Estimated by a model fitted to DFT

Compound	Functional	Remark	W_sep [J/m²]
lithium fluoride (110) with a ruthenium (0001) overlayer	surrogate r2SCAN+rVV10	this method failed a lab check: a work of adhesion's change between two substrates	0.68
P4132 Ta3Al2C(110) on Fd-3m Bi2Ir2O7(110)	surrogate r2SCAN+rVV10	-	4
PtAl (110) grown on trinickel phosphide (110)	surrogate r2SCAN+rVV10	-	2.72
Pm-3m NiAl(111) on P63/mmc NiSb(10-10)	surrogate r2SCAN+rVV10	-	2.03
strontium hafnate (010) grown on Sr₂In₂O₅ (100)	surrogate r2SCAN+rVV10	-	2.17
ZrIr₃ (111) grown on BaMg₂Sb₂ (0001)	surrogate r2SCAN+rVV10	this method failed a lab check: work of separation	2.1
nickel disilicide (111) with a platinum (001) overlayer	surrogate r2SCAN+rVV10	this method has passed no lab check, and failed one on pairs that react	4.39
diiridium phosphide (111) grown on platinum (110)	surrogate r2SCAN+rVV10	-	3.85
YPd₃ (111) grown on CaMg₂As₂ (0001)	surrogate r2SCAN+rVV10	this method failed a lab check: work of separation	1.56
Nb₃B₂ (111) grown on rhenium (0001)	surrogate r2SCAN+rVV10	-	5.26
lanthanum fluoride selenide (101̄0) grown on cubic lanthanum aluminate (110)	surrogate r2SCAN+rVV10	-	1.04
cesium (110) grown on HoHg (100)	surrogate r2SCAN+rVV10	-	0.78
bismuth oxide (010) with a platinum (111) overlayer	surrogate r2SCAN+rVV10	this method failed a lab check: a work of adhesion's change between two substrates	0.97
P63mc Ru7B3(0001) on Pm-3m TmMg(100)	surrogate r2SCAN+rVV10	-	4.37
PdCu₃ (110) grown on copper zinc germanium sulfide (110)	surrogate r2SCAN+rVV10	this method failed a lab check: work of separation	1.8
tantalum arsenide (101) grown on yttrium fluoride (010)	surrogate r2SCAN+rVV10	this method failed a lab check: work of separation	0.66
LaZn₅ (0001) grown on YCu₅ (112̄1)	surrogate r2SCAN+rVV10	-	2.92
P-3m1 Ni2In3(0001) on P63/mmc Zr3Al3C5(0001)	surrogate r2SCAN+rVV10	-	1.94
Mo₃Ga (100) grown on Mn₂Au (001)	surrogate r2SCAN+rVV10	-	3.85
hafnium monosilicide (110) grown on Ba₃GeO (010)	surrogate r2SCAN+rVV10	this method failed a lab check: work of separation	1.57
LaCd (100) grown on silver zinc tin sulfide (110)	surrogate r2SCAN+rVV10	this method failed a lab check: work of separation	3.15
I4/mcm Co2B(101) on Fm-3m Pt(100)	surrogate r2SCAN+rVV10	-	4.71
aluminum diboride (0001) grown on Ti₄O₅ (100)	surrogate r2SCAN+rVV10	-	3.34
cubic lanthanum (110) grown on SrGa₄ (112)	surrogate r2SCAN+rVV10	-	1.91
Cu₂SnTe₃ (010) grown on Rb₂HgO₂ (101)	surrogate r2SCAN+rVV10	this method failed a lab check: work of separation	0.34
cubic copper(I) iodide (110) grown on LaOS (110)	surrogate r2SCAN+rVV10	-	0.65
pentamolybdenum trisilicide (101) with a cobalt (0001) overlayer	surrogate r2SCAN+rVV10	this method has passed no lab check, and failed one on pairs that react	4.1
Im-3m W(110) on P63mc GaN(10-10)	surrogate r2SCAN+rVV10	this method failed a lab check: work of separation	3.09
Ti₆O (0001) grown on lithium (111)	surrogate r2SCAN+rVV10	-	1.97
palladium (100) grown on Bi₂GeO₅ (110)	surrogate r2SCAN+rVV10	this method failed a lab check: work of separation	1.3
Zr₂InN (0001) grown on strontium carbonate (100)	surrogate r2SCAN+rVV10	this method failed a lab check: work of separation	1.33
barium tungstate (101) grown on CuBS₂ (101)	surrogate r2SCAN+rVV10	-	0.59